Estimated by a model fitted to DFT

{"formula": "P63/mmc SrIn2P2(0001) on F-43m BeTe(111)B", "xc": "estimated r2SCAN+rVV10", "work of separation [J/m²]": 0.88}
{"formula": "HgCdO2(100) [C2/m] on top of AgInS2(110) [I-42d]", "xc": "estimated r2SCAN+rVV10", "work of separation [J/m²]": 0.75}
{"formula": "Ti(0001) on a rock salt-type KCl(001) substrate", "xc": "estimated r2SCAN+rVV10", "remark": "this method failed a lab check: a work of adhesion's change between two substrates", "work of separation [J/m²]": 0.53}
{"formula": "Au(001) on a ZrO2(110) (polar orthorhombic hafnia type) substrate", "xc": "estimated r2SCAN+rVV10", "remark": "this method failed a lab check: a work of adhesion's change between two substrates", "work of separation [J/m²]": 1.04}
{"formula": "Zr(0001) on a Si3N4(0001) (β-silicon nitride type) substrate", "xc": "estimated r2SCAN+rVV10", "remark": "this method failed its lab check", "work of separation [J/m²]": 3.61}
{"formula": "Ge(100) [Fd-3m] on top of KZnF3(110) [Pm-3m]", "xc": "estimated r2SCAN+rVV10", "work of separation [J/m²]": 0.91}
{"formula": "Re(0001) [P6_3/mmc] on top of Nb2Se(100) [C2/m]", "xc": "estimated r2SCAN+rVV10", "work of separation [J/m²]": 2.98}
{"formula": "SiO2(10-11) [P3_221] on top of SrZrO3(001) [Pnma]", "xc": "estimated r2SCAN+rVV10", "work of separation [J/m²]": 2.38}